Machine-learned estimates follow: all values approximate what the named method would give, and none is a calculation or measurement. Some random noise has been added.

Density functional theory with ML-predicted r2SCAN puts the film-substrate work of separation (including relaxation, with the impurity remaining on the surface where it is more stable) for the interface between Ag (111) and Nb2O5 (111) containing 2.0e14 C atoms per square centimetre (remark: not checked against measurements) at about 0.6 J m-2.
Density functional theory with ML-predicted HSE06 puts the binding energy Eb (positive means attraction) for neutral pair from neutral constituents for the Ti_i-Be_Zn associate in indium gallium zinc oxide (P2/m, No. 10, chemically ordered alloy) at about 1.2 eV.
ML-predicted r2SCAN | substitutional Bi at the interface of HfSi2 (C49) on SiGe (001) (remark: an idealized interface) | bulk-to-interface transfer energy (dopant energy at the best interface site minus that in the semiconductor) | -1.3 eV
The short answer is that the ML-predicted r²SCAN+rVV10 relaxed adhesion energy (work per area to split the interface, minimized over which surface keeps the impurity) for the Ag (001)/SnO2 (101) interface after the addition of 0.80 ML of N (remark: this method failed a lab check: a work of adhesion's change between two substrates) is 0.44 J m-2.
The short answer is that the ML-predicted HSE06 binding energy (positive if they attract) (between neutral defects) for As on Si's site next to interstitial Mo in diamond cubic Si (Fd-3m) is 0.23 eV.
The relaxed film-substrate work of separation that ML-predicted r²SCAN+rVV10 assigns to a layer of Ru (0001) on a substrate of MoO2 (010) with F at a dose of 9.9e14 cm^-2 sandwiched between them (remark: this method has passed no lab check, and failed one on pairs that react) is 1.8 J m-2.
According to ML-predicted HSE06, the binding energy (positive = bound) for neutral pair from neutral constituents for strontium at the gallium position neighboring carbon at an interstitial site in gallium nitride (GaN) equals 1.8 eV.
The ML-predicted HSE06 number for the pairing energy (isolated defects minus complex) for neutral pair from neutral constituents of a complex of copper replacing silicon and vanadium replacing germanium in zinc-blende SiGe (F-43m, #216, chemically ordered alloy) is 1.58 eV.
The value we adopt for the ML-predicted HSE06 E_bind (energy cost of separating the pair) for neutral pair from neutral constituents of H at the O position neighboring vanadium at the Be position in wurtzite BeO is about 3.40 eV.
Property: binding energy of the complex for neutral defects (> 0 is attractive); system: In on Ge's site next to interstitial H in alpha-quartz GeO2 (P3121); ML-predicted HSE06 value: about 4.8 eV.
The separation energy per unit area (after relaxation, impurity kept on the side that minimizes the energy) for a layer of Ag (001) on a substrate of SnO2 (101) with 9.2 atoms/nm² of C sandwiched between them (remark: this method failed a lab check: a work of adhesion's change between two substrates), according to ML-predicted r²SCAN+rVV10, is 0.7 J m-2.
The complex binding energy (positive if bound) for neutral pair from neutral constituents for a substitutional arsenic atom complexed with an interstitial sulfur atom (As_Si–S_i) in diamond cubic Si, according to ML-predicted HSE06, is 0.56 eV.
The ML-predicted r2SCAN number for the best-site segregation energy of the N_Si substitutional defect in the interfacial region of Ta2AlC (MAX phase)/Si (001) (remark: an idealized interface) is about -2.7 eV.
Using ML-predicted r2SCAN, we find that the work of separation for LaAlO3 (11-20) coated with Ir (001), with S at 1.00 monolayer coverage at the boundary (remark: not checked against measurements) is about 0.2 J m-2.
The ML-predicted HSE06 functional places the E_bind (neutral pair from neutral constituents, > 0 is attractive) for the complex formed by a copper atom occupying a silicon lattice site and a tantalum interstitial in zinc blende Si₀.₅Ge₀.₅ (ordered mixed crystal) at 2.4 eV.
The dopant segregation energy (positive if the dopant prefers the semiconductor interior to every interface site) for Zn at an interstitial site where a-Lu0.8Ti0.2O1.6 meets Si (001) (remark: an idealized interface; a learned potential made the glass), according to ML-predicted r2SCAN, is about -1.0 eV.
Result for the complex formed when the W_i defect joins a complex of one vacancy and two Te on adjoining lattice sites in Ge, ML-predicted HSE06 level, interstitial trapping energy (energy before capture minus energy after, neutral charge states throughout): 2.44 eV.
